Neural-network predictions for possibly hypothetical materials (not calculations).

When PtAl$_{6}$Si$_{2}$O$_{9}$ (Fm-3m) (at a temperature of 300 K) is calculated with ML-r²SCAN, the isotopically pure lattice thermal conductivity is 14.1 W m-1 K-1. We ran ML-r2SCAN+U on Lu$_{2}$GaCrO$_{6}$ (R-3) (at a temperature of 300 K) and found that its isotopically pure lattice thermal conductivity is 5.3 W m-1 K-1.